Estimates for ideal, clean interfaces

[estimated r2SCAN+rVV10] LaPt₂(100) grown on Cr₅B₃(101): interface separation energy = 3.64 J/m2
[estimated r2SCAN+rVV10] TaSe₃(001) grown on cubic CdSe(110) (remark: this method failed a lab check: work of separation): interface separation energy = 0.3 J/m2
[estimated r2SCAN+rVV10] Ir₂Si(010) grown on CdP₂(100) (remark: this method failed a lab check: work of separation): interface separation energy = 1.92 J/m2
[estimated r2SCAN+rVV10] Ag(110) grown on NbIr(101): interface separation energy = 2.44 J/m2
[estimated r2SCAN+rVV10] Sn(101) grown on Ru(0001): interface separation energy = 3.1 J/m2
[estimated r2SCAN+rVV10] Pd(110) grown on SrAu₂O₄(110) (remark: this method failed a lab check: work of separation): interface separation energy = 2.53 J/m2
[estimated r2SCAN+rVV10] Pm-3m HfIr3(100) on F-43m LiZnP(110) (remark: this method failed a lab check: work of separation): interface separation energy = 3.75 J/m2
[estimated r2SCAN+rVV10] HoTl(111) grown on NbAu₂(10-10): interface separation energy = 3.4 J/m2